Machine-learning estimates for real and hypothetical materials.

We ran ML-RPBE on the Ho<sub>6</sub>Pd<sub>16</sub>Pb<sub>5</sub>(0001) surface (R-3m) and found that its adsorption energy of C by RPBE is 3.74 eV.
We ran ML-r²SCAN on the HfNbGaO(01-16) surface (P-3m1) and found that its adsorption energy of CO by r2SCAN is -2.34 eV.
When the Sm<sub>2</sub>MgMnO<sub>6</sub>(010) surface (P2<sub>1</sub>/c) is calculated with an ML model of the study of adsorption in HSE06+D4 (starting from r2SCAN's structures), the adsorption energy of OH by HSE06+D4 is 0.28 eV.
We ran an ML model of the study of adsorption in HSE06+D4 (starting from r2SCAN's structures) on the Ge<sub>5</sub>ZnGa<sub>2</sub>(010) surface (Cmmm) and found that its adsorption energy of H by HSE06+D4 is -0.10 eV.
When the NaRuO<sub>4</sub>(010) surface (P2/c) is calculated with ML-r²SCAN, the adsorption energy of CO by r2SCAN is -0.33 eV.
When the ZnV<sub>2</sub>Ru<sub>3</sub>O<sub>12</sub>(010) surface (Cmm2) is calculated with ML-r²SCAN, the adsorption energy of H2O by r2SCAN is -1.10 eV.
We ran an ML model of the study of adsorption in HSE06 (starting from r2SCAN's structures) on the VScAsGe(011) surface (Pmn2<sub>1</sub>) and found that its adsorption energy of H by HSE06 is -0.54 eV.
We ran an ML model of the study of adsorption in HSE06+D4 (starting from r2SCAN's structures) on the Fe<sub>2</sub>Cu(0001) surface (P-3m1) and found that its adsorption energy of H by HSE06+D4 is -0.45 eV.
We ran ML-r²SCAN on the Mg<sub>3</sub>PaTe<sub>6</sub>(10-10) surface (R-3) and found that its adsorption energy of N by r2SCAN is 0.13 eV.
We ran ML-RPBE on the (010) surface of ZrBi (Cmcm) and found that its adsorption energy of N by RPBE is -2.87 eV.
When the LaRh<sub>5</sub>(101) surface (Cmmm) is calculated with an ML model of the study of adsorption in HSE06 (starting from r2SCAN's structures), the adsorption energy of H by HSE06 is -0.94 eV.
We ran ML-RPBE on the Ca<sub>2</sub>TiO<sub>4</sub>(100) surface (Pbam) and found that its adsorption energy of H by RPBE is 0.29 eV.
When the AuAg<sub>3</sub>Ga<sub>2</sub>(11-20) surface (P-3m1) is calculated with ML-RPBE, the adsorption energy of H by RPBE is 0.33 eV.
We ran an ML model of the study of adsorption in HSE06+D4 (starting from r2SCAN's structures) on the Mo<sub>3</sub>AlGe<sub>5</sub>(100) surface (Pnma) and found that its adsorption energy of H by HSE06+D4 is -0.47 eV.
When the VRh<sub>2</sub>(0001) surface (P-3m1) is calculated with an ML model of the study of adsorption in HSE06 (starting from r2SCAN's structures), the adsorption energy of H by HSE06 is -0.51 eV.
We ran ML-r²SCAN on the MnIr(10-11) surface (P6<sub>3</sub>/mmc) and found that its adsorption energy of OH by r2SCAN is -0.82 eV.